{"formula": "Na2In2SiS6", "sg": "I4/mcm", "case": "(100) surface", "xc": "ML-r2SCAN+rVV10", "ionization potential [eV]": 6.33}
{"formula": "ZrSe2O8", "sg": "C2/c", "case": "(001) surface", "xc": "ML-r²SCAN", "ionization potential [eV]": 8.75}
{"formula": "Au4N4S3(10-1)", "sg": "P21/m, monoclinic", "xc": "ML-r2SCAN+rVV10", "ionization potential [eV]": 5.55}
{"formula": "Ba2ZnGe2Se7(001)", "sg": "P-421m, tetragonal", "xc": "ML-r²SCAN", "ionization potential [eV]": 4.89}
{"formula": "Mg2OSe(110)", "sg": "Pmmn, orthorhombic", "xc": "ML-r²SCAN", "ionization potential [eV]": 5.28}
{"formula": "gallium arsenide (GaAs)", "sg": "P63mc, hexagonal", "case": "(11-20) face", "xc": "ML-r²SCAN", "ionization potential [eV]": 5.18}
{"formula": "lithium calcium phosphide (Li4CaP2)", "sg": "R-3m, rhombohedral", "case": "(0001) face", "xc": "ML-r²SCAN", "ionization potential [eV]": 3.20}
{"formula": "CdZnInOF5(100)", "sg": "Pc, monoclinic", "xc": "ML-r2SCAN+rVV10", "ionization potential [eV]": 7.71}
{"formula": "barium magnesium mercury sulfide (Ba8MgHg3S12)", "sg": "I4mm, tetragonal", "case": "(100) face", "xc": "ML-r²SCAN", "ionization potential [eV]": 4.59}
{"formula": "Cs8RbSc2Sn4Hg2Au(011)", "sg": "P1, triclinic", "xc": "ML-r2SCAN+rVV10", "ionization potential [eV]": 1.92}
{"formula": "Zn7Sn6Sb3As9P2", "sg": "Ima2", "case": "(211) surface", "xc": "ML-r²SCAN", "ionization potential [eV]": 4.85}
{"formula": "Cd3WN4", "sg": "Pmn21", "case": "(100) surface", "xc": "ML-r²SCAN", "ionization potential [eV]": 5.19}